Estimated by a model fitted to DFT

crystal	functional	remark	result
HfB12 (110) on fcc Co (110)	ML-predicted r²SCAN+rVV10	-	interface separation energy 4.97 J/m^2
PdCoO2 (01-15) on ZrRh3 (111)	ML-predicted r²SCAN+rVV10	-	interface separation energy 3.08 J/m^2
Cd (10-10) on Ta5B6 (111)	ML-predicted r²SCAN+rVV10	-	interface separation energy 2.54 J/m^2
I41/amd Sn(100) on P-6m2 NbN(10-11)	ML-predicted r²SCAN+rVV10	-	interface separation energy 2.74 J/m^2
Nb3Ge (111) on DyH2 (111)	ML-predicted r²SCAN+rVV10	-	interface separation energy 2.42 J/m^2
Ta4N5 (100) on NbAs2 (20-1)	ML-predicted r²SCAN+rVV10	-	interface separation energy 2.09 J/m^2
TaAs (103) on AlB2-type YSi2 (10-10)	ML-predicted r²SCAN+rVV10	-	interface separation energy 1.57 J/m^2
Pnma BiF3(010) on I41/amd ScPO4(100)	ML-predicted r²SCAN+rVV10	-	interface separation energy 0.66 J/m^2
Hf (0001) on ScAuSn (110)	ML-predicted r²SCAN+rVV10	this method failed a lab check: work of separation	interface separation energy 3.18 J/m^2
Pd3Sn (100) on BaO2 (001)	ML-predicted r²SCAN+rVV10	this method failed a lab check: work of separation	interface separation energy 0.93 J/m^2
RuB2 (110) on CuGaSe2 (101)	ML-predicted r²SCAN+rVV10	this method failed a lab check: work of separation	interface separation energy 1.56 J/m^2
ScB2 (11-20) on YN (100)	ML-predicted r²SCAN+rVV10	this method failed a lab check: work of separation	interface separation energy 1.95 J/m^2
LaPd3 (100) on Bi2Se3 (0001)	ML-predicted r²SCAN+rVV10	this method failed a lab check: work of separation	interface separation energy 1.55 J/m^2
Ni(111) on TiSi-ended Ti5Si3(10−11) (Mn5Si3 structure)	ML-predicted r²SCAN+rVV10	this method has passed no lab check, and failed one on pairs that react	work of interfacial separation per unit area 4.01 J/m^2
4H SiC(11-20) on I41/a CaMoO4(001)	ML-predicted r²SCAN+rVV10	-	interface separation energy 2.31 J/m^2
V3B2 (110) on ZrTe (10-10)	ML-predicted r²SCAN+rVV10	-	interface separation energy 2.38 J/m^2
Fm-3m PtSn2(111) on R-3m RbTbS2(10-14)	ML-predicted r²SCAN+rVV10	this method failed a lab check: work of separation	interface separation energy 0.54 J/m^2
MoP2 (111) on Ca (111)	ML-predicted r²SCAN+rVV10	-	interface separation energy 2.29 J/m^2
YPt3 (110) on Be (0001)	ML-predicted r²SCAN+rVV10	-	interface separation energy 4.44 J/m^2
NdSb (100) on Ho2O3 (100)	ML-predicted r²SCAN+rVV10	this method failed a lab check: work of separation	interface separation energy 1.09 J/m^2
Ti5Te4 (110) on TiSe (10-10)	ML-predicted r²SCAN+rVV10	-	interface separation energy 0.35 J/m^2
Pm-3m ScPt3(111) on P63/mmc Ru(0001)	ML-predicted r²SCAN+rVV10	-	interface separation energy 4.33 J/m^2
Mo2B (001) on LaSF (101)	ML-predicted r²SCAN+rVV10	this method failed a lab check: work of separation	interface separation energy 2.04 J/m^2
Pt3Si (10-1) on BiFeO3 (11-20)	ML-predicted r²SCAN+rVV10	this method failed a lab check: work of separation	interface separation energy 2.12 J/m^2
Pm-3m ScPd3(100) on Pm-3m VRh3(111)	ML-predicted r²SCAN+rVV10	-	interface separation energy 4.1 J/m^2
NiAl (110) in contact with MoSi2 (101)	ML-predicted r²SCAN+rVV10	this method has passed no lab check, and failed one on pairs that react	work of interfacial separation per unit area 3.56 J/m^2
I4/mcm Mo5Si3(110) on I4/mmm Ca4Bi2O(001)	ML-predicted r²SCAN+rVV10	this method failed a lab check: work of separation	interface separation energy 1.34 J/m^2
Pd3Sn (110) on NiSi2 (110)	ML-predicted r²SCAN+rVV10	-	interface separation energy 3.44 J/m^2
Pmmn RuB2(001) on C2/c GdNbO4(010)	ML-predicted r²SCAN+rVV10	this method failed a lab check: work of separation	interface separation energy 1.29 J/m^2
CaF2 (110) on Si (111)	ML-predicted r²SCAN+rVV10	-	interface separation energy 0.66 J/m^2
CaO2 (001) on ScAlN2 (010) [wurtzite (10-10)]	ML-predicted r²SCAN+rVV10	-	interface separation energy 2.54 J/m^2
Hf3AlN (010) on hexagonal La (0001)	ML-predicted r²SCAN+rVV10	-	interface separation energy 2.55 J/m^2